Estimates for ideal, clean interfaces

| compound | theory | remark | W_sep [J/m²] |
|---|---|---|---|
| film of orthorhombic YSi(010) on hexagonal YSF(0001) | ML-r2SCAN+rVV10 | this method failed a lab check: work of separation | 1.12 |
| I4/mmm TaNi2(110) on P63/mmc V2AlC(0001) | ML-r2SCAN+rVV10 | - | 5.14 |
| film of cubic NdSe(100) on tetragonal Hf₅Te₄(110) | ML-r2SCAN+rVV10 | - | 0.91 |
| film of hexagonal Tb(10-10) on α-Al(111) | ML-r2SCAN+rVV10 | - | 2.52 |
| Ca(111)/Ru-terminated caesium chloride-type RuSi(111) | ML-r2SCAN+rVV10 | this method has passed no lab check, and failed one on pairs that react | 2.7 |
| Pm-3m MgPd(110) on Fm-3m Cu(100) | ML-r2SCAN+rVV10 | - | 2.73 |
| film of cubic Pd₃Sn(100) on cubic HfW₂(100) | ML-r2SCAN+rVV10 | - | 5.01 |
| film of cubic YPt₃(110) on cubic Nb₃Al₂C(110) | ML-r2SCAN+rVV10 | - | 5.32 |
| film of 413 MAX phase AlTi₄N₃(0001) on cubic Rb₂PtCl₆(100) | ML-r2SCAN+rVV10 | this method failed a lab check: work of separation | 0.9 |
| film of orthorhombic RuGa₂(001) on cubic HfO₂(111) | ML-r2SCAN+rVV10 | - | 0.86 |
| Pnma NiSi(111) on P63/mmc Tl(0001) | ML-r2SCAN+rVV10 | - | 1.8 |
| film of cubic SrS(100) on pyrite-type PtAs₂(100) | ML-r2SCAN+rVV10 | - | 0.58 |
| Al(001)/Al₂O₃(11−20) (corundum type) | ML-r2SCAN+rVV10 | this method failed a lab check: a work of adhesion's change between two substrates | 1.28 |
| film of D8m W₅Si₃(101) on hexagonal Mg(10-10) | ML-r2SCAN+rVV10 | - | 2.61 |
| I41/amd YPO4(110) on Pm-3m BaZrO3(100) | ML-r2SCAN+rVV10 | - | 1.1 |
| film of cubic TmAu(110) on trigonal Ti₃O(0001) | ML-r2SCAN+rVV10 | - | 3.2 |
| Pm-3m ScPt3(110) on Fd-3m MgAl2O4(100) | ML-r2SCAN+rVV10 | this method failed a lab check: work of separation | 2.18 |
| film of tetragonal PdHg(101) on NaCl-type LaBi(100) | ML-r2SCAN+rVV10 | - | 1.34 |
| CuZn(110)/N-terminated TaN(10−12) (tungsten carbide type) | ML-r2SCAN+rVV10 | this method has passed no lab check, and failed one on pairs that react | 1.76 |
| Ir(111)/ζ-Fe2N-type W₂C(111) | ML-r2SCAN+rVV10 | this method has passed no lab check, and failed one on pairs that react | 4.4 |
| Pca21 ZrO2(110) on P2/c ScNbO4(010) | ML-r2SCAN+rVV10 | - | 1.87 |
| film of monoclinic Ni₃Sn₄(100) on orthorhombic HfSi(001) | ML-r2SCAN+rVV10 | - | 2.8 |
| film of tetragonal Hf₂Si(101) on rhombohedral KLaO₂(10-14) | ML-r2SCAN+rVV10 | this method failed a lab check: work of separation | 1.02 |
| film of cubic Nb₃Ge(110) on tetragonal MoO₂(101) | ML-r2SCAN+rVV10 | - | 3.56 |
| film of trigonal PtSe₂(0001) on hexagonal InGaO₃(10-12) | ML-r2SCAN+rVV10 | this method failed a lab check: work of separation | 0.42 |
| film of CuAu-type NbIr(100) on cubic BAs(110) | ML-r2SCAN+rVV10 | this method failed a lab check: work of separation | 3.57 |
| film of cubic BeSe(111)A on hexagonal ZnS(10-10) | ML-r2SCAN+rVV10 | - | 0.74 |
| Cd(0001) on CeO2(110) (fluorite structure) | ML-r2SCAN+rVV10 | this method failed a lab check: a work of adhesion's change between two substrates | 0.91 |
| Ti(0001) on MoC(10−10) (tungsten carbide structure) | ML-r2SCAN+rVV10 | this method has passed no lab check, and failed one on pairs that react | 6.37 |
| Os(0001)/Al-terminated γ-LiAlO2-type LiAlO₂(101) | ML-r2SCAN+rVV10 | this method failed a lab check: a work of adhesion's change between two substrates | 1.72 |
| Pb(001)/Si-terminated FeSi-type CoSi(111) | ML-r2SCAN+rVV10 | this method has passed no lab check, and failed one on pairs that react | 1.89 |
| film of cubic GaSb(100) on chalcopyrite CuAlTe₂(001) | ML-r2SCAN+rVV10 | - | 1.59 |